Source of all values: a machine-learned model estimating the named method's output, not calculations or measurements. Some random noise has been added.

The relaxed work of adhesion for Tl(0001) on Ti2N(110) (anti-rutile structure) with 8.6 atoms/nm² of B where the two meet (remark: this method has passed no lab check, and failed one on pairs that react), according to ML-estimated r2SCAN+rVV10, is 1.8 J/m².
The ML-estimated r2SCAN+rVV10 number for the work of adhesion (energy per area to part the interface into relaxed surfaces, leaving the impurity where the energy is lower) of the Re(0001)/TaN-ended TaN(11-21) (ε-TaN structure) stack with Mn at 9.5 atoms per nm² between the layers (remark: this method has passed no lab check, and failed one on pairs that react) is 4.8 J/m2.
Entry for the Pt(001)-on-Pd-ended delafossite-type PdCoO2(0001) interface carrying 1.1e15 atoms/cm² of B (remark: not checked against measurements): ML-estimated r2SCAN interfacial work of separation (both surfaces relaxed, impurity retained by the one that binds it more strongly) = 3.97 J/m2.
With the ML-estimated r2SCAN+rVV10 functional, the relaxed separation work (lower of the values for leaving the impurity on the film or on the substrate) for a layer of Cu(111) on a substrate of N-ended tungsten carbide-type TaN(10-12) with 9.7e14 atoms/cm² of F sandwiched between them (remark: this method has passed no lab check, and failed one on pairs that react) works out to 0.37 J/m².
Next is an interface holding B impurities at 2.5e14 cm⁻² between TiN(001) and WC-ended ζ-Fe2N-type W2C(110) (remark: this method has passed no lab check, and failed one on pairs that react), where ML-estimated r2SCAN+rVV10 puts the relaxed work of adhesion at 2.4 J/m².
As for Mo2C(111) (ζ-Fe2N structure) covered first with 1/3 ML of Mg and then with Nb(110) (remark: not checked against measurements), the relaxed separation energy per unit area with ML-estimated r2SCAN comes out at about 2.9 J/m².
Method: ML-estimated r2SCAN; property: work of separation after relaxation; structure: the Nb(110)/Zr-ended orthorhombic perovskite-type CaZrO3(010) interface with S at a coverage of 1 ML (remark: not checked against measurements); value: about 0.4 J/m².
ML-estimated r2SCAN+rVV10 puts the impurity-modified work of separation for the Pb(001)/anti-rutile-type Ti2N(111) interface after the addition of 8.3 atoms of B per square nanometre (remark: this method has passed no lab check, and failed one on pairs that react) at 1.6 J/m².
The work of separation after relaxation for the Rh(001)/ZrO2(100) (polar orthorhombic hafnia structure) interface after the addition of O at 12.6 atoms per nm² (remark: not checked against measurements), according to ML-estimated r2SCAN, is 0.1 J/m2.
For Pd(111) on tugarinovite-type MoO2(100) with 1.2e15 atoms/cm² of F between them (remark: not checked against measurements), the ML-estimated r2SCAN interfacial work of separation (both surfaces relaxed, impurity retained by the one that binds it more strongly) is 0.3 J/m2.
The ML-estimated r2SCAN prediction for the work of separation after relaxation of Cu(111)/Ti-ended Ti5Si3(10-11) (Mn5Si3 structure) with 0.14 ML of Ti between film and substrate (remark: not checked against measurements) is 3.25 J/m².
When the Nb(110)/TiO2-ended cubic perovskite-type BaTiO3(001) stack with 3.2e14 C atoms per square centimetre between the layers (remark: this method failed a lab check: a work of adhesion's change between two substrates) is treated with ML-estimated r2SCAN+rVV10, the work of separation (relaxed separated slabs minus the joined interface, per unit area, with the impurity on its preferred side) is 2.79 J/m2.
For the interface between Bi(0001) and A-type sesquioxide-type La2O3(0001) containing Cr at 2.14 monolayer coverage (remark: this method failed a lab check: a work of adhesion's change between two substrates), the relaxed work of separation expected from ML-estimated r2SCAN+rVV10 is 1.0 J/m2.
